| Formula | Space group | Case | Method | Remark | Result |
|---|---|---|---|---|---|
| Ba₄ZnO₅(1 3 -1) surface | C2/m | - | an ML model of the study of adsorption in HSE06+D4 (starting from r²SCAN's structures) | - | adsorption energy of NH3 by HSE06+D4 -0.77 eV |
| ZnTe(110)/TiPtGe(110) heterojunction, coincidence cell 2 | - | - | ML-r²SCAN+rVV10 with HSE06 band edges | - | valence offset (film less substrate) -0.80 eV |
| K₃IO₅ | Cmcm | - | ML-HSE | - | electronic permittivity 2.56 |
| Zr5O3 | P-3c1 | - | ML-LDA | - | shear modulus 101 GPa |
| Te₀.₆₃Ta₀.₃₇O₁.₈₁N₀.₂₅ glass | - | - | ML-r²SCAN+rVV10 | a learned potential made the glass | density 6.36 g/cm³ |
| Dy | I-43m | dilute-limit W incorporation | ML-r²SCAN | - | heat of solution from its element 1.85 eV |
| SmPdAs₂ | P4/nmm | - | ML-r²SCAN, quasi-harmonic to first order | - | mean linear thermal expansion at 300 K by r2SCAN 14.5 10⁻⁶/K |
| Np3Ga4 | Cmcm | - | ML-r²SCAN | - | formation energy -0.44 eV per atom |